Output of a DFT surrogate for known or invented materials:

Calculations on KNaZnP2O7 (space group P21/c) (at 300 K) with ML-r2SCAN+U yield a κ_lat without phonon-isotope scattering of 0.87 W m⁻¹ K⁻¹.
Calculations on rhombohedral Fe₆Ru₇Ga (space group R3̄) with ML-r²SCAN yield a bulk modulus B0 of 234 GPa.
With ML-r2SCAN+rVV10 with HSE06 band edges, we obtain for monolayer platinum ditelluride in contact with tungsten disilicide (110) (remark: this method failed a lab check) an n-type SBH of 0.83 eV.
With ML-r2SCAN+U, we obtain for the neutral V(O) defect in cubic Sr₂TaWO₆ (space group Fm3̄m) (in the oxygen-rich limit) a formation energy E_f of 6.40 eV.
With ML-r²SCAN, we obtain for SnHf on an alumina substrate (remark: a learned potential made the glass; this method failed a lab check) a gate electrode EWF of 4.01 eV.
Calculations on tetragonal LaTe₃S (space group P4/nmm) with ML-r2SCAN+rVV10 yield a rigidity modulus of 25.9 GPa.
Calculations on the (101̄4) surface plane of trigonal K₂In₇ (space group P3̄m1) with ML-r²SCAN yield an electron work function of 3.35 eV.
Calculations on the (111) surface plane of monoclinic Ag₄MoO₅ (space group C2/c) with ML-r²SCAN yield a surface formation energy of 0.45 J/m^2.
Calculations on paired In-on-Mo and Mo-on-In antisites in tetragonal Mo₅In₃ (space group I4/mcm) (charge: 0) with ML-r²SCAN yield a formation energy of a pair of neighbouring anti-site defects of 1.51 eV.
Calculations on Ru2Rh2Pt (space group P-3m1) with ML-PBEsol yield a formation energy of -0.01 eV per atom.
Calculations on Zn vacancy in Tl2ZnCdCu2Sn2Se8 (space group I-4) (in the growth that favours it most) with ML-r2SCAN+rVV10 with HSE06 band edges (remark: further charges may be stable) yield an energy of defect formation with the Fermi level at the gap centre of 0.66 eV.
Calculations on monoclinic Zr₆Sc₉BiSb₁₄Au₃ (space group Cm) with ML-r2SCAN+rVV10 yield a bulk modulus B0 of 90 GPa.